orthorhombic intermetallic Mg4AlIn3Ag12 in Fdd2, No. 43 | ML-DFT-r2SCAN | room-temperature resistivity 11.0 μΩ cm
Sn (101) (I41/amd)/Pt3P2Se8 (0001) (P-3m1) Schottky contact | ML-r2SCAN+rVV10 with HSE06 band edges (remark: this method failed a lab check) | electron injection barrier 0.38 eV
monolayer Sb2Te3 on As(0001) | ML-r2SCAN+rVV10 | work of separation without relaxation 0.29 J/m²
monoclinic Li3Tl9Cu4O12 (lithium thallium copper oxide) in Pc, No. 7 | ML-G0W0 with spin-orbit coupling | estimated band gap 1.27 eV
GaAsSb (Sb fraction 0.75)/InAlAs (In fraction 0.4375) heterostructure, coherently strained to (110)-oriented InP | ML-HSE06 + SOC (remark: this method failed a lab check) | valence-band offset (first layer minus the second layer) 0.98 eV
tetragonal CuBe2GaTe4 (copper beryllium gallium telluride) in I-4, No. 82, (121) facet | ML-DFT-r2SCAN | γ_surf 0.49 J/m²
HfVTa in Imma, (121) surface | ML-DFT-r2SCAN | workfunction 3.78 eV
amorphous Ni74Ba26 oxide | ML-r2SCAN+rVV10 (remark: a learned potential made the glass) | formation energy per atom -1.73 eV per atom
cubic Nb3Al2C (niobium aluminum carbide) in P4132, No. 213, (110) facet | ML-DFT-r2SCAN | energy of adsorption of OH (r²SCAN meta-GGA) -2.02 eV
amorphous tantalum titanium silicon oxide (Ti/(Ta+Ti+Si) = 0.17, Si/(Ta+Ti+Si) = 0.14) | ML-DFT-r2SCAN (remark: a learned potential made the glass) | static dielectric constant 16.6
rhombohedral Mn2Co4Si (manganese cobalt silicide) in R-3m, No. 166 | ML-DFT-PBEsol | room-temperature resistivity 37.1 μΩ cm
rhombohedral intermetallic Sc4Ni2Pt in R-3m, No. 166 | ML-DFT-r2SCAN | ħω_p 3.54 eV
amorphous Cr50Na30Ge20 oxide | ML-r2SCAN+rVV10 (remark: a learned potential made the glass) | modulus of elasticity 41.3 GPa
Ca (111) (Fm-3m)/Ca3WO6 (001) (P21/c) Schottky contact | ML-r2SCAN+rVV10 with HSE06 band edges (remark: this method failed a lab check) | electron injection barrier 0.24 eV
orthorhombic intermetallic PdIn in Pnma, No. 62, (100) facet | ML-DFT-PBEsol | γ_surf 1.22 J/m²
CaY2S4 in I-42d, (211) surface | ML-r2SCAN+rVV10 | γ_surf 0.96 J/m²
Sr2CaAs2 in P-3m1 | ML-DFT-r2SCAN | static k value 19.7
In0.3125Al0.6875As0.875Sb0.125/In0.8125Al0.0625Ga0.125As0.5P0.5 heterostructure, coherently strained to (110)-oriented InP | ML-HSE06 + SOC (remark: this method failed a lab check) | conduction-band offset (second layer minus the first layer) -0.55 eV
amorphous gallium tin oxide (Sn/(Ga+Sn) = 0.45) | ML-r2SCAN+rVV10 (remark: a learned potential made the glass) | density (d) 6.01 g/cm3
CuBSe2 (101) (I-42d) on top of CuGaSe2 (101) (I-42d) | ML-r2SCAN+rVV10 with HSE06 band edges | valence-band offset (film minus the substrate) 0.18 eV
tetragonal Ag2CuPS4 in I-4, No. 82 | ML-r2SCAN+rVV10 | isotropic average of the lattice thermal conductivity tensor at 300 K without isotopic disorder (phonon Boltzmann equation, r2SCAN meta-GGA) 0.44 W/m·K
monolayer ZrSe3 on PdTe2 | ML-r2SCAN+rVV10 with HSE06 band edges (remark: this method failed a lab check) | electron injection barrier 0.41 eV
Pd2Ga2Cu5O11 in P4/mmm, (115) surface | ML-RPBE | H adsorption energy (RPBE) -1.44 eV
amorphous Si88Sr12 oxynitride with 27% N | ML-DFT-r2SCAN (remark: a learned potential made the glass) | formation energy per atom -2.39 eV per atom
HgF2 (100) (Fm-3m)/BiVO4 (010) (Pbcn) interface | ML-r2SCAN+rVV10 (remark: this method failed a lab check) | work of separation 1.17 J/m²
tetragonal MgSnSb2 (magnesium tin antimonide) in I-42d, No. 122, (110) facet, from the bulk band edges | ML-DFT-HSE06 | E_vac − E_VBM 5.04 eV
monoclinic intermetallic Y8CoIr2 in C2/m, No. 12, (100) facet | ML-DFT-r2SCAN | workfunction 2.84 eV
amorphous Ta57Fe43 oxide | ML-DFT-r2SCAN (remark: a learned potential made the glass) | static dielectric constant 17.8
1L SnSe/Y (0001) | ML-r2SCAN+rVV10 | work of separation without relaxation 3.91 J/m²
triclinic Y2ScO3F3 in P-1, No. 2 | ML-DFT-HSE06 | high-frequency dielectric constant 3.11
TiRe contact to H-terminated diamond (001) | ML-DFT-r2SCAN | specific interfacial energy 2.59 J/m²
monoclinic KCo2Cr3S8 (potassium cobalt chromium sulfide) in C2/m, No. 12 | ML-r2SCAN and r2SCAN+rVV10 | high-frequency dielectric constant 10.2